Surrogate-model predictions

hexagonal Ti(10-10)/orthorhombic Mo2C(111) interface | ML-r²SCAN+rVV10 | work of separation per unit area: 5.21 J/m²